Compound, Space group, System, Functional, Remark, Result
InGaN2, Pna2_1, "migration of the Ga vacancy, ion charge: 3, path: the easiest", ML-r2SCAN on a learned potential's paths, -, activation barrier for hopping 2.51 eV
I4_1/amd YSi2 (101)/P-31m CaSb2O6 (10-12) interface, -, -, ML-r2SCAN+rVV10, this method failed a lab check, work of separation W_sep 2.65 J/m2
Fe (110)–HfO2 (001) (baddeleyite structure) interface, -, -, ML-r2SCAN+rVV10, this method failed a lab check, work of separation W_sep 1.93 J/m2
Be2SiGeAs2P2, I212121, -, ML-DFT-r2SCAN, -, static k value 11.0
Ti, P6_3/mmc, dilute limit of Ga doping, ML-DFT-r2SCAN, -, solution enthalpy referenced to the pure solute element -1.15 eV
HfZrO4, Cmmm, (100) surface, ML-r2SCAN+rVV10, -, ionisation energy 7.51 eV
"amorphous nickel-tantalum-lanthanum alloy (50 at.% Ni, 31 at.% Ta and 19 at.% La)", -, -, ML-DFT-r2SCAN, a learned potential made the glass; the modulus is about 15% above a fully relaxed glass's, E-modulus 73 GPa
CsAsF6, R-3, -, ML-DFT-r2SCAN, -, static k value 4.64
MgAl2SiSb4, I-4, -, ML-r2SCAN+rVV10, -, estimated Eg 1.05 eV
Y6Mg26Mn3SnIr3Pd3, Cmmm, -, ML-DFT-r2SCAN, -, modulus of rigidity (G) 32.6 GPa
"amorphous indium-silicon-tellurium (12 at.% In, 30 at.% Si and 58 at.% Te)", -, -, ML-DFT-r2SCAN, a learned potential made the glass, DC dielectric constant 13.0
Er2Ti2O7(110) slab, Fd-3m, -, ML-DFT-r2SCAN, -, surface energy σ 1.27 J/m2
BaMg(WO4)2, R-3, -, ML-DFT-r2SCAN, -, hole effective mass mp* 5.0 m₀
largely disordered MnAl–ZrO2 interface, -, -, ML-DFT-r2SCAN, a learned potential made the glass, work of separation with slabs frozen at the interface geometry 2.49 J/m2
NbB on CdS(10-10), -, -, ML-DFT-r2SCAN, -, γ_int 1.19 J/m2
Sr2CaAl6Pd15, Immm, -, ML-DFT-r2SCAN, -, modulus of rigidity (G) 44.8 GPa
HfCu4Ni2Pd, Imm2, -, ML-DFT-r2SCAN, -, E_form -0.21 eV atom⁻¹
interface of MgTe0.0625S0.9375 with Si grown on Si0.5Ge0.5(001), -, -, ML-HSE06 + SOC, this method failed a lab check, CBM of Si relative to MgS0.9375Te0.0625 -0.79 eV
Mn3TiN3(30-34) slab, P-62m, -, ML-DFT-r2SCAN, -, surface energy σ 1.44 J/m2
a-La19.7Hf18.2O54N8.1, -, -, ML-r2SCAN+rVV10, a learned potential made the glass, mass density 7.68 g cm⁻³
P-3m1 Mg3Sb2 (0001) on top of Pnma LaScO3 (100), -, -, ML-r2SCAN+rVV10 with HSE06 band edges, -, VBM of Mg3Sb2 relative to LaScO3 3.92 eV
ErBiO3, Ibca, (111) surface, ML-r2SCAN+rVV10, 4f levels left out, ionisation energy 4.99 eV
AgPd4H4(121) slab, I4/m, -, ML-DFT-r2SCAN, -, work function 4.99 eV
Pm-3m PaIr3 (100) contact to I4_1/a BaMoO4 (001), -, -, ML-r2SCAN+rVV10 with HSE06 band edges, this method failed a lab check, Schottky barrier height for electrons 1.05 eV